Surrogate-model predictions

According to ML-estimated r2SCAN, calcium hopping via vacancies in ZrO2 (space group P21/c) (monoclinic, on Zr's site, paired with a vacancy of Zr, charge -6) has a hopping barrier for long-range diffusion of 2.49 eV.
According to ML-predicted r2SCAN, migration of interstitial Te in BeO (space group P63mc) (wurtzite, charge +6) has an energy barrier for diffusion (excluding formation) of 4.37 eV.
According to estimated r2SCAN, vacancy-mediated F_Se (V_Se partner) [+3] in ZnSe (space group F-43m) (zinc-blende) has a hopping barrier for long-range diffusion of 1.49 eV.
According to estimated r2SCAN, B_i in charge state +3 in Cu2O (space group Pn-3m) (cuprite) has a long-range migration barrier of 1.03 eV.